{"formula": "yttrium gold aluminum silicide (Y₂Au₄AlSi₃)", "sg": "P-4m2", "xc": "ML-r2SCAN", "shear modulus [GPa]": 44.7}
{"formula": "scandium aluminum boride (ScAl₂B₂₈)", "sg": "P1", "xc": "ML-r2SCAN", "shear modulus [GPa]": 176}
{"formula": "neodymium erbium telluride (Nd₅ErTe₄)", "sg": "Immm", "xc": "ML-r2SCAN+rVV10", "shear modulus [GPa]": 26.6}
{"formula": "TaNbAl2As2", "sg": "Cm", "xc": "ML-r2SCAN", "shear modulus [GPa]": 90}
{"formula": "ordered GdBr₀.₅Cl₂.₅", "sg": "Pm", "xc": "ML-r2SCAN", "shear modulus [GPa]": 12.3}
{"formula": "K2Se2S3", "sg": "C2/c", "xc": "ML-r2SCAN+rVV10", "shear modulus [GPa]": 8.8}
{"formula": "Pu6ZrGa2IrPb", "sg": "Pmmm", "xc": "ML-r2SCAN", "shear modulus [GPa]": 33.2}
{"formula": "VNiSi", "sg": "P-62m", "xc": "ML-r2SCAN", "shear modulus [GPa]": 103}